ML-r2SCAN+U predicts that Mn3Bi2TiP6O24 (space group P1) has a me* of 8 mₑ.

ML-r2SCAN+U gives MoNiO4 (space group Pnn2) a me* of 4 mₑ.

ML-r2SCAN+rVV10 gives Sc2RbCsO4 (space group P4mm) a me* of 0.6 mₑ.

ML-r2SCAN+U predicts that Ag3PO4 (space group P-3m1) has a me* of 0.5 mₑ.

ML-r2SCAN+rVV10 predicts that AgBS2 (space group P2_1) has a me* of 1.3 mₑ.

ML-r²SCAN gives Rb3Nb(O2)4 (space group I-42m) a me* of 3 mₑ.

ML-r2SCAN+rVV10 predicts that V2YDyO8 (space group P-1) has a me* of 4 mₑ.

ML-r2SCAN+rVV10 gives Ag2SrSiSe4 (space group I-42m) a me* of 0.19 mₑ.

ML-r²SCAN gives AgScHfO4 (space group Pmc21) a me* of 0.7 mₑ.

ML-r2SCAN+rVV10 gives YAg2RbF6 (space group R3) a me* of 0.6 mₑ.

ML-r²SCAN predicts that K3TlP2 (space group Ibam) has a me* of 0.28 mₑ.

ML-r2SCAN+rVV10 gives C2H8AgN2O4Re (space group P-1) a me* of 7 mₑ.

ML-r²SCAN predicts that Li5P3Rh2Se9S4 (space group I-4m2) has a me* of 0.7 mₑ.

ML-r²SCAN predicts that RbFrAs2H2O7 (space group P6_3mc) has a me* of 0.5 mₑ.

ML-r2SCAN+rVV10 gives C11H18O4 (space group P-1) a me* of 7 mₑ.

ML-HSE06 with spin-orbit coupling where it matters predicts that RbSiTe2 (space group I-42m) has a me* of 0.5 mₑ.